Q: What does ML-DFT-HSE06 give for HgSe2 in Pa-3, no. 205?
A: The estimated bandgap energy is 0.43 eV.